Machine-learning estimates for real and hypothetical materials (not simulated directly).

Calculations on crystalline Mo₃Zr on amorphous ZrO₂, with 7 O/nm² at the interface with ML-r2SCAN (remark: a learned potential made the glass; this method failed a lab check) yield an effective work function of 3.95 eV.
With ML-r2SCAN, we obtain for YMg on amorphous SiO₂ (remark: a learned potential made the glass; this method failed a lab check) an effective work function of 3.28 eV.
With ML-r2SCAN, we obtain for Nb3Ru on amorphous SiO2 (remark: a learned potential made the glass; this method failed a lab check) an effective work function of 3.96 eV.
With ML-r2SCAN, we obtain for crystalline Mo₃NbN₄ on amorphous Al₂O₃ (remark: a learned potential made the glass; this method failed a lab check) an effective work function of 3.59 eV.
With ML-r2SCAN, we obtain for crystalline Nb3ScN4 on amorphous HfO2 with 4.5 O/nm² between them (remark: a learned potential made the glass; this method failed a lab check) an effective work function of 4.77 eV.
Calculations on crystalline SbRu on amorphous HfSiO4 with 4.5 O/nm² between them with ML-r2SCAN (remark: a learned potential made the glass; this method failed a lab check) yield an effective work function of 5.39 eV.
With ML-r2SCAN, we obtain for crystalline La₃W on amorphous HfO₂, with 2 O/nm² at the interface (remark: a learned potential made the glass; this method failed a lab check) an effective work function of 3.31 eV.
Calculations on Ag₃Mn on amorphous HfSiO₄, with 4.5 O/nm² at the interface with ML-r2SCAN (remark: a learned potential made the glass; this method failed a lab check) yield an effective work function of 5.31 eV.